Surrogate-model predictions

[ML-estimated HSE06 hybrid DFT] wurtzite aluminium nitride in P6₃mc, manganese–vacancy defect pair (Mn_Al–V_Al): binding energy (positive if they attract) (Mn_Al(-1) + v_Al(-2) → Mn_Al–v_Al(-3)) = -0.01 eV
[estimated r2SCAN meta-GGA] zinc-blende ZnTe, interstitial germanium diffusion, +4 charge state: migration barrier = 1.34 eV
[ML-estimated r2SCAN meta-GGA] rutile titanium(IV) oxide, diffusion of oxygen-site silicon via oxygen vacancies, neutral: migration barrier = 1.86 eV
[ML-estimated r2SCAN meta-GGA] hexagonal lanthanum sesquioxide, diffusion of oxygen-site selenium via oxygen vacancies, neutral: migration barrier = 2.95 eV
[ML-predicted HSE06 hybrid DFT] monoclinic hafnium(IV) oxide, magnesium–selenium defect pair (Mg_Hf–Se_O): binding energy (positive if they attract) (Mg_Hf(0) + Se_O(+4) → Mg_Hf–Se_O(+4)) = 3.99 eV
[ML-HSE06 hybrid DFT] 4H-carborundum, gallium–ruthenium defect pair (Ga_Si–Ru_C) (remark: shallow levels aren't counted): transition level above valence band (+1/0) = 2.18 eV
[surrogate HSE06 hybrid DFT] θ-aluminum(III) oxide, interstitial carbon diffusion, +4 charge state: migration barrier = 1.71 eV
[ML-HSE06 hybrid DFT] wurtzite GaN in P63mc, B on Ga's site next to interstitial Fe: binding energy (positive if they attract) (Fermi level at the conduction band's bottom) = 0.79 eV
[surrogate HSE06 hybrid DFT] zinc-blende SiGe, hafnium–copper defect pair (Hf_Ge–Cuᵢ), long-range-ordered alloy: binding energy (positive if they attract) (Hf_Ge(0) + Cu_i(-1) → Hf_Ge–Cu_i(-1)) = 0.45 eV
[ML-HSE06 hybrid DFT] diamond (carbon), gallium–platinum defect pair (Ga_C–Pt_C) (remark: shallow levels aren't counted): transition level below conduction band (+1/0) = 3.23 eV
[ML-estimated HSE06 hybrid DFT] alpha-quartz silicon(IV) oxide, carbon–scandium defect pair (C_O–Sc_Si) (remark: shallow levels aren't counted): transition level above valence band (0/-1) = 4.32 eV
[ML-HSE06 hybrid DFT] monoclinic zirconium(IV) oxide in P2₁/c, strontium–cobalt defect pair (Sr_Zr–Coᵢ) (remark: shallow levels aren't counted): transition level below conduction band (+1/0) = 3.51 eV
[surrogate HSE06 hybrid DFT] monoclinic indium gallium zinc oxide in P2/m, phosphorus–silicon defect pair (P_Ga–Si_Zn), long-range-ordered alloy (remark: shallow levels aren't counted): transition level below conduction band (+4/+2) = 0.7 eV
[estimated HSE06 hybrid DFT] rutile germanium(IV) oxide, sulfur–fluorine defect pair (S_O–Fᵢ) (remark: shallow levels aren't counted): transition level above valence band (+5/+3) = 0.34 eV
[estimated HSE06 hybrid DFT] zircon (ZrSiO₄), aluminum–magnesium defect pair (Al_Si–Mg_Si) (remark: shallow levels aren't counted): transition level above valence band (-1/-2) = 1.94 eV
[ML-estimated HSE06 hybrid DFT] tetragonal strontium titanium trioxide, gallium–rhenium defect pair (Ga_Sr–Re_Sr): binding energy (positive if they attract) (Ga_Sr(+1) + Re_Sr(+2) → Ga_Sr–Re_Sr(+3)) = 0.13 eV
[ML-predicted HSE06 hybrid DFT] cubic magnesium monoxide in Fm3̄m, nitrogen–fluorine defect pair (N_O–Fᵢ) (remark: shallow levels aren't counted): transition level above valence band (-1/-2) = 3.18 eV
[ML-HSE06 hybrid DFT] β-gallium sesquioxide in C2/m, aluminum–yttrium defect pair (Al_Ga–Y_Ga): binding energy (positive if they attract) (between neutral defects) = 0.04 eV
[estimated HSE06 hybrid DFT] 2H-moly disulfide, tantalum–titanium defect pair (Ta_Mo–Ti_Mo) (remark: shallow levels aren't counted): transition level above valence band (-2/-3) = 1.14 eV
[surrogate HSE06 hybrid DFT] zinc-blende gallium monophosphide, interstitial cobalt diffusion, +1 charge state: migration barrier = 0.73 eV
[ML-predicted HSE06 hybrid DFT] monoclinic hafnium zirconate in Pc, indium–titanium defect pair (In_Hf–Ti_Hf), long-range-ordered alloy: binding energy (positive if they attract) (In_Hf(-1) + Ti_Hf(-1) → In_Hf–Ti_Hf(-2)) = -0.09 eV
[ML-estimated HSE06 hybrid DFT] hafnon (hafnium(IV) silicate), aluminum–chlorine defect pair (Al_Hf–Cl_O): binding energy (positive if they attract) (Al_Hf(0) + Cl_O(+1) → Al_Hf–Cl_O(+1)) = 1.26 eV
[ML-HSE06 hybrid DFT] 2H-tungsten(IV) selenide, germanium–cobalt defect pair (Ge_W–Coᵢ): binding energy (positive if they attract) (Ge_W(-2) + Co_i(+1) → Ge_W–Co_i(-1)) = 1 eV
[estimated HSE06 hybrid DFT] diamond cubic Si in Fd-3m, N on Si's site next to interstitial Si: binding energy (positive if they attract) (N_Si(0) + Si_i(+1) → N_Si–Si_i(+1)) = 3.59 eV